ML-r2SCAN+rVV10 gives R-3m KErTe2(0001) on Pca21 HfO2(110) an interface dipole (ID) of -1.83 eV.
ML-r2SCAN+rVV10 predicts that a film of F$\bar{4}$3m GaP(110) on P$\bar{3}$m1 MgCl$_{2}$(0001) has an interface dipole (ID) of 0.12 eV.